Values estimated by a neural network for known or invented materials:

EuSc2Te4 (P2/m, monoclinic)
functional: ML-r2SCAN+rVV10
bulk modulus: 36.7 GPa

amorphous Se61Sb33S6
functional: ML-HSE06
remark: a learned potential made the glass
predicted gap without tail states: 1.61 eV

YbAgF4 (I4/mcm, tetragonal), Va_F
functional: ML-HSE06
remark: further charges may be stable
transition level above valence band (+1/0): 2.56 eV

Co2AuAgAs2 (I-42d)
functional: ML-HSE06
formation energy: 0.01 eV/atom

Pt11VO24 (P1, triclinic), (001) surface
functional: an ML model of the study of adsorption in HSE06+D4 (starting from r2SCAN's structures)
adsorption energy of OH by HSE06+D4: 0.65 eV

PdTe2–1L α-In2Se3 (octahedral In down) interface
functional: ML-r2SCAN+rVV10
unrelaxed work of separation: 0.33 J/m²

GaN (0001)/Zr3In interface
functional: ML-r2SCAN with HSE06 band edges
remark: this method failed a lab check
electron barrier: 0.91 eV

interface of InP with Ga0.25In0.75P on a (110) Ge substrate
functional: ML-HSE06 + spin-orbit coupling
remark: this method failed a lab check
hole barrier from the first layer into the second: 0.11 eV

RbLiZnTe2 (I-4m2, tetragonal), (011) surface
functional: ML-r2SCAN+rVV10
surface energy: 0.39 J/m2

orthorhombic Pd7Se4 (010)/rhombohedral NaHoS2 (10-14) junction
functional: ML-r2SCAN+rVV10
remark: this method failed a lab check
work of separation: 1.13 J/m²

K2MoAs2O9 (P21/c)
functional: ML-r2SCAN
predicted band gap: 3.30 eV

Li3W2N5 (Cmc21)
functional: ML-r2SCAN+rVV10
hole mass: 2.25 m_e